Learned estimates of DFT results for known or invented materials (not calculations)

Within ML-HSE06 hybrid DFT, WCdSrBaO6 (No. 216) is found to have a predicted band-gap energy of 4.62 eV.
B3AsO7 (P63) was studied in ML-HSE06 hybrid DFT, where its predicted band-gap energy equals 6.06 eV.
Within ML-HSE06 hybrid DFT, As4Se3S3 (No. 8) is found to have a predicted band-gap energy of 1.20 eV.
Within ML-HSE06 hybrid DFT, Cu9Sn (No. 2) is found to have a predicted band-gap energy of 0.00 eV.
ZnAuAg3 (No. 12) was studied in ML-HSE06 hybrid DFT, where its predicted band-gap energy equals 0.00 eV.
FeTe4O8 (C2/m) was studied in ML-HSE06 hybrid DFT, where its predicted band-gap energy equals 1.90 eV.
Within ML-HSE06 hybrid DFT, Ti2MgTeO8 (No. 65) is found to have a predicted band-gap energy of 3.27 eV.
KSrLi2Pa2Cl14 (Cmmm) was studied in ML-HSE06 hybrid DFT, where its predicted band-gap energy equals 2.13 eV.
Within ML-HSE06 hybrid DFT, Al2ZrSi2B3As2 (No. 62) is found to have a predicted band-gap energy of 0.00 eV.
Within ML-PBE0, Nd3Y7O10I10 (No. 6) (remark: 4f levels left out) is found to have a predicted band-gap energy of 4.78 eV.
Within ML-HSE06 hybrid DFT, zinc orthotitanate (No. 8) is found to have a predicted band-gap energy of 3.70 eV.
C16H6CoN10 (No. 14) was studied in ML-HSE06 hybrid DFT, where its predicted band-gap energy equals 3.47 eV.
SmO2H (No. 11) was studied in ML-HSE06 hybrid DFT (remark: 4f levels left out), where its predicted band-gap energy equals 5.45 eV.
Within ML-HSE06 hybrid DFT, LaS2F (No. 12) is found to have a predicted band-gap energy of 2.47 eV.
W2CuYO8 (No. 2) was studied in ML-HSE06 hybrid DFT, where its predicted band-gap energy equals 2.47 eV.
Within ML-HSE06 hybrid DFT, Ag4Mg3LaSb5 (No. 166) is found to have a predicted band-gap energy of 0.00 eV.
InBe15S16 (No. 160) was studied in ML-HSE06 hybrid DFT, where its predicted band-gap energy equals 1.01 eV.
Au3Pd16In3Ca7Sr21 (No. 12) was studied in ML-HSE06 hybrid DFT, where its predicted band-gap energy equals 0.00 eV.
Within ML-HSE06 hybrid DFT, BiNa3Se3 (No. 62) is found to have a predicted band-gap energy of 2.50 eV.
Within ML-HSE06 hybrid DFT, Nd2CI2 (No. 164) (remark: 4f levels left out) is found to have a predicted band-gap energy of 0.82 eV.
TlPbMnO5 (C2/c) was studied in ML-HSE06 hybrid DFT, where its predicted band-gap energy equals 1.14 eV.
K2Rb4Mg7H20 (C2/m) was studied in ML-HSE06 hybrid DFT, where its predicted band-gap energy equals 4.09 eV.
Within ML-HSE06 hybrid DFT, Ru8BeLa7Ca8Sr8O48 (No. 1) is found to have a predicted band-gap energy of 1.43 eV.
AgErBaS3 (No. 63) was studied in ML-HSE06 hybrid DFT (remark: 4f levels left out), where its predicted band-gap energy equals 2.53 eV.
Within ML-HSE06 hybrid DFT, NpLaSr2O6 (No. 14) is found to have a predicted band-gap energy of 3.13 eV.
In2SiF6 (No. 225) was studied in ML-HSE06 hybrid DFT, where its predicted band-gap energy equals 4.83 eV.
ScZnCsS3 (No. 63) was studied in ML-HSE06 hybrid DFT, where its predicted band-gap energy equals 3.19 eV.
Fe3Mg8SeS11 (No. 160) was studied in ML-G0W0 with spin-orbit coupling, where its predicted band-gap energy equals 1.54 eV.
RbAtBr2 (No. 166) was studied in ML-HSE06 hybrid DFT, where its predicted band-gap energy equals 2.61 eV.
Within ML-HSE06 hybrid DFT, Ga2Ir5Ta (No. 62) is found to have a predicted band-gap energy of 0.00 eV.
V3TaO10 (No. 7) was studied in ML-HSE06 hybrid DFT, where its predicted band-gap energy equals 2.94 eV.
Within ML-G0W0 with spin-orbit coupling, yttrium borate (No. 62) is found to have a predicted band-gap energy of 7.95 eV.